Output of a DFT surrogate for materials that may not exist (not simulated directly).

[ML-r2SCAN] MgCu4PtAs (P4/mmm): formation energy per atom including spin-orbit coupling = -0.19 eV atom⁻¹